{"compound": "amorphous Si74La21Sr5 oxynitride with 34% N", "method": "ML-r²SCAN", "remark": "a learned potential made the glass", "formation energy [eV/atom]": -2.43}
{"compound": "amorphous Ge₁₆S₆₇Sb₄Se₈Si₅", "method": "ML-r2SCAN+D3", "remark": "a learned potential made the glass", "formation energy [eV/atom]": -0.21}